# ML estimates

## NdNiAg [C2/m], neutral Ni vacancy, Ni-rich
ML-r2SCAN meta-GGA results
ΔE_f: 0.71 eV

## orthorhombic Ge3La3Si [No. 44], neutral Ge vacancy (VGe), under germanium-rich conditions
ML-r2SCAN meta-GGA results
ΔE_f: 1.20 eV